Machine-learning estimates, not calculations

formula & theory & remark & result \\
\hline
P42/mnm MgTa2O6(101) on Pnma ScAlO3(100) & estimated r2SCAN+rVV10 & - & work per unit area to separate the interface into two free surfaces 1.66 J/m² \\
CuAl$_{2}$ (211) on top of TaIr$_{3}$ (111) & estimated r2SCAN+rVV10 & - & work per unit area to separate the interface into two free surfaces 4.28 J/m² \\
Sr$_{3}$Sn$_{2}$O$_{7}$ (100) on top of BaZrO$_{3}$ (100) & estimated r2SCAN+rVV10 & - & work per unit area to separate the interface into two free surfaces 2.66 J/m² \\
LaGaO$_{3}$ (100) on top of KH (110) & estimated r2SCAN+rVV10 & - & work per unit area to separate the interface into two free surfaces 0.98 J/m² \\
ZrSi$_{2}$ (010) on top of Cs$_{2}$SnCl$_{6}$ (100) & estimated r2SCAN+rVV10 & this method failed a lab check: work of separation & work per unit area to separate the interface into two free surfaces 0.43 J/m² \\
Rh (100) on top of AgAlS$_{2}$ (103) & estimated r2SCAN+rVV10 & this method failed a lab check: work of separation & work per unit area to separate the interface into two free surfaces 2.55 J/m² \\
Sn (101) on top of cubic TaN (100) & estimated r2SCAN+rVV10 & - & work per unit area to separate the interface into two free surfaces 1.5 J/m² \\
ScAl$_{3}$ (110) on top of TaN (11-20) (P-6m2) & estimated r2SCAN+rVV10 & - & work per unit area to separate the interface into two free surfaces 3.51 J/m² \\
Li (110) on top of Sc$_{2}$Te$_{3}$ (001) & estimated r2SCAN+rVV10 & this method failed a lab check: work of separation & work per unit area to separate the interface into two free surfaces 1.14 J/m² \\
Rh (110) on top of TiPtSn (110) & estimated r2SCAN+rVV10 & this method failed a lab check: work of separation & work per unit area to separate the interface into two free surfaces 4.16 J/m² \\
RuAl (110) bonded to MoN-terminated MoN (11−20) (δ-MoN structure) & estimated r2SCAN+rVV10 & this method has passed no lab check, and failed one on pairs that react & reversible work per unit area to separate the interface into two free surfaces 3.85 J/m² \\
Fe (110) bonded to MgTiO$_{3}$ (0001) (ilmenite structure) & estimated r2SCAN+rVV10 & this method failed a lab check: a work of adhesion's change between two substrates & reversible work per unit area to separate the interface into two free surfaces 0.99 J/m² \\